Rough figures, taken from calculations and perturbed at random

Task: estimate the approximate HSE06 result for the nearest-neighbour pair of one O atom in an interstitial position and the O interstitial in bixbyite Y2O3.
Answer: +1/0 level relative to the VBM 0.28 eV

Task: estimate the approximate HSE06 result for Si on the B sublattice with a single B vacancy as its nearest neighbour in hexagonal BN.
Answer: transition level above valence band (0/-1) 3.11 eV

Task: estimate the approximate r2SCAN result for Ti hopping via vacancies in CaF2 [Fm-3m] (fluorite-type, on Ca's site, paired with a vacancy of Ca, charge 0).
Answer: migration enthalpy (in all three dimensions) 1.81 eV

Q: What does approximate HSE06 give for C in interstitial configuration carrying total charge +4 in rutile TiO2?
A: The migration enthalpy (along [0 0 1]) is 0.83 eV.

Task: estimate the approximate HSE06 result for W substituting for Hf beside a Ga_Hf substitution in HfZrO4 [Pc] (an ordered alloy) (remark: a level of Ga_Hf–W_Hf may be missing).
Answer: stabilization energy of the pair in Ga_Hf(0) + W_Hf(+2) → Ga_Hf–W_Hf(+2) 0.46 eV

Task: estimate the approximate HSE06 result for Ga on Mg's site next to a vacancy of Mg in rock-salt MgO.
Answer: thermodynamic +1/0 level above the valence band 0.6 eV

Task: estimate the approximate HSE06 result for the nearest-neighbour configuration of an empty As lattice site and an empty In lattice site in CuAu-I ordered InGaAs2 [P-4m2] (an ordered alloy).
Answer: energy of the +1/0 transition below the conduction band bottom 0.42 eV

Q: What does approximate HSE06 give for Cl on O's site next to Zn on Cu's site in Cu2O [Pn-3m]?
A: The transition level above valence band (+1/0) is 0.18 eV.

Task: estimate the approximate r2SCAN result for the +6 state of interstitial W in GeO2 [P42/mnm] (rutile) (remark: r2SCAN's barrier changed by -0.87 eV from the smaller supercell to the larger, so it may not be converged in the cell's size; In r2SCAN a form with the displaced host atom further from the guest, or the host further rearranged, lies up to 0.9 eV below the lowest compact form).
Answer: kinetic barrier to long-range diffusion (along [0 0 1]) 2.43 eV

Task: estimate the approximate r2SCAN result for Ge(W) diffusing via V(W) in W (bcc).
Answer: activation energy for migration (in all three dimensions) 2.12 eV

Task: estimate the approximate HSE06 result for the nearest-neighbour pair of the Mg_Hf substitutional defect and C at a site normally held by O in monoclinic HfO2.
Answer: energy gain upon C_O(-2) + Mg_Hf(-2) → C_O–Mg_Hf(-4) -1.04 eV

Task: estimate the approximate HSE06 result for zinc replacing a silicon atom beside a carbon atom occupying a silicon site in silicon.
Answer: stabilization energy of the pair in C_Si(0) + Zn_Si(-1) → C_Si–Zn_Si(-1) 0.71 eV

Task: estimate the approximate HSE06 result for Hf occupying one Ga site in the first coordination shell of N on the O sublattice in monoclinic Ga2O3.
Answer: position of the +3/+2 level above the VBM 1.6 eV

Task: estimate the approximate r2SCAN result for Ta in interstitial configuration, q = +2 in CdTe [F-43m] (zinc-blende, unpaired electrons: 3) (remark: The search reached its limit of time before it had tried every likely hop, so a lower path is likelier than usual; If the spin changes on the way, to 1 unpaired electrons, the barrier in r2SCAN could be as low as 0.87 eV).
Answer: long-range migration barrier (in all three dimensions) 1.22 eV

Task: estimate the approximate HSE06 result for interstitial silicon diffusion in Al2O3 [C2/m] (θ-phase, charge 0).
Answer: kinetic barrier to long-range diffusion (along [0 1 0]) 0.64 eV

Task: estimate the approximate r2SCAN result for Au_Cu bound to a nearest-neighbour Cu vacancy in Cu (fcc).
Answer: migration energy (in all three dimensions) 1.25 eV